Machine-learning estimates, not calculations

C-type Sc2O3, complex of substitutional boron on the scandium sublattice and a manganese interstitial; ML-predicted HSE06; binding energy (positive if they attract) (B_Sc(0) + Mn_i(-1) → B_Sc–Mn_i(-1)): 1.82 eV
2H-WSe2 (space group P63/mmc), substitutional Si on the W site immediately neighbouring a single Se vacancy; ML-predicted HSE06 (remark: shallow levels aren't counted); 0/-1 ionization level above the VBM: 0.28 eV
4H-SiC, 1NN complex of one Si atom in place of a host C atom with Bi substituting for C; ML-predicted HSE06 (remark: shallow levels aren't counted); transition level above valence band (+3/+2): 0.14 eV
beta-Si3N4, 1NN complex of the Li interstitial with substitutional Zr on the Si site; surrogate HSE06; neutral binding energy: 1.78 eV
rutile SnO2 (space group P42/mnm), N on O's site next to interstitial Cu; surrogate HSE06 (remark: shallow levels aren't counted); ε(+2/+1) referenced to the valence band edge: 1.29 eV
m-HfO2, N on O's site next to Te on O's site; ML-estimated HSE06 (remark: shallow levels aren't counted); (+1/-1) level measured from the valence band maximum: 2.82 eV
InGaZnO4 (space group P2/m), first-neighbour pair formed by one Ga atom in place of a host Zn atom and the W-on-Ga substitution, an ordered alloy; estimated HSE06; binding energy of the complex formed via Ga_Zn(+1) + W_Ga(+1) → Ga_Zn–W_Ga(+2): -0.35 eV
bixbyite Y2O3, interstitial N atom immediately neighbouring Nb occupying one Y site; ML-HSE06; charge-conserving binding energy for Nb_Y(+2) + N_i(+1) → Nb_Y–N_i(+3): 0.08 eV
ceria (CeO2) (space group Fm-3m), Ti substituting for Ce as a nearest neighbour of an interstitial F atom; surrogate HSE06 (remark: shallow levels aren't counted); +1/0 thermodynamic level (from VBM): 0.88 eV
zinc-blende ZnSe, Pt in interstitial configuration in the 0 charge state; ML-estimated r2SCAN; migration barrier: 0.71 eV
tetragonal SrTiO3, Be_Ti-Fe_Ti complex; estimated HSE06; energy released by the reaction Be_Ti(0) + Fe_Ti(+1) → Be_Ti–Fe_Ti(+1): 0.34 eV
α-Al2O3 (space group R-3c), interstitial O adjacent to the Ni_i defect; ML-estimated HSE06; association energy for Ni_i(0) + O_i(-2) → Ni_i–O_i(-2): 0.71 eV